Within ML-r2SCAN, Fe₂GaLi₁₄SbH₁₀O₈ (space group R-3, rhombohedral) is found to have a predicted energy band gap of 1.50 eV.
AlCrBr6 (space group R-3) was studied in ML-r2SCAN+U and HSE06, where its static ε_r equals 6.46.
SnCrAg₂Al₄ intermetallic (space group Amm2, orthorhombic) was studied in ML-r2SCAN, where its modulus of rigidity equals 36.2 GPa.
Pca21 Bi2MoO6(120) on P212121 Ag2GeO3(010) was studied in ML-r2SCAN+rVV10 with HSE06 band edges, where its valence band discontinuity ΔE_v (positive if higher in the film) equals -1.10 eV.
Within ML-r2SCAN+rVV10, the (2 0 1) facet of strontium hafnium telluride Sr₂HfTe₄ (space group Pbam, orthorhombic) (from the bulk band edges) is found to have an IP of 4.32 eV.
Sr₃Ag₂Pd₄ intermetallic (space group C2/m, monoclinic) was studied in ML-r2SCAN, where its K_0 equals 60 GPa.
LaPdAuZn (space group R3m) was studied in ML-r2SCAN, where its K_0 equals 85 GPa.
Within ML-r2SCAN, Mo₇Zr₃Hf₄KN₁₅ (space group R-3m, rhombohedral) is found to have a predicted energy band gap of 0.00 eV.
the junction between In₀.₅₆₂₅Al₀.₁₂₅Ga₀.₃₁₂₅As and In₀.₆₈₇₅Al₀.₀₆₂₅Ga₀.₂₅As grown on InP(001) was studied in ML-HSE06 with spin–orbit coupling (remark: this method failed a lab check), where its conduction band discontinuity ΔE_c (positive if higher in the second layer) equals -0.12 eV.
The (1 1 0) facet of niobium nickel oxide NbNi₂O₄ (space group Fd-3m, cubic) was studied in ML-r2SCAN, where its WF equals 4.34 eV.
Pb3Ga14S24 (space group C2) was studied in ML-r2SCAN+rVV10, where its static ε_r equals 19.5.
Within ML-r2SCAN+rVV10 with HSE06 band edges, the SrO-terminated SrTiO₃(001)–Cu₃Au(111) interface is found to have a Schottky barrier Φ_n of 1.33 eV.